Machine-learning estimates, not calculations

estimated r²SCAN+rVV10 gives a film of ZrS(001) (P4/nmm) on K(100) (Im-3m) a work per unit area to separate the interface into two free surfaces of 0.4 J m⁻².